Learned estimates of DFT results for possibly hypothetical materials.

[ML-r2SCAN with HSE06 band edges] HfN on a ZnTe(001) substrate (remark: this method failed a lab check): electron barrier = 1.23 eV
[ML-r2SCAN with HSE06 band edges] Pt₂Te₃ on a β-Ga₂O₃(100) substrate (remark: this method failed a lab check): electron barrier = 1.07 eV
[ML-r2SCAN with HSE06 band edges] Nb₃Os on a SiGe(001) substrate (remark: this method failed a lab check): electron barrier = 0.54 eV
[ML-r2SCAN with HSE06 band edges] TiRu on a ZnS(110) substrate (remark: this method failed a lab check): electron barrier = 1.07 eV
[ML-r2SCAN with HSE06 band edges] Pt₂Ga₃ on an AlP(001) substrate (remark: this method failed a lab check): electron barrier = 0.86 eV
[ML-r2SCAN with HSE06 band edges] GdB₆ on a GaN(0001̄) substrate (remark: this method failed a lab check; 4f levels left out): electron barrier = 0.50 eV
[ML-r2SCAN with HSE06 band edges] Zr₃Si₂ on an AlGaN₂(101̄0) substrate (remark: this method failed a lab check): electron barrier = 1.55 eV
[ML-r2SCAN with HSE06 band edges] YCu₅ on an AlN(0001̄) substrate (remark: this method failed a lab check): electron barrier = 2.39 eV
[ML-r2SCAN with HSE06 band edges] Y5Si3 on InAlP2(001) (remark: this method failed a lab check): electron barrier = 0.79 eV
[ML-r2SCAN with HSE06 band edges] ZrZn2 on 6H-SiC(0001) (remark: this method failed a lab check): electron barrier = 0.75 eV
[ML-r2SCAN with HSE06 band edges] ScNiGa2 on β-Ga2O3(001) (remark: this method failed a lab check): electron barrier = -0.04 eV
[ML-r2SCAN with HSE06 band edges] ZrOs2 on InAlAs2(001) (remark: this method failed a lab check): electron barrier = 0.49 eV
[ML-r2SCAN with HSE06 band edges] YSe on H-terminated diamond(001) (remark: this method failed a lab check): electron barrier = 4.34 eV
[ML-r2SCAN with HSE06 band edges] ZrSi₂ on a Ge(111) substrate (remark: this method failed a lab check): electron barrier = 0.49 eV
[ML-r2SCAN with HSE06 band edges] ScB₁₂ on a ZnS(001) substrate (remark: this method failed a lab check): electron barrier = 0.87 eV
[ML-r2SCAN with HSE06 band edges] ScPd₃ on a Ge(111) substrate (remark: this method failed a lab check): electron barrier = 0.58 eV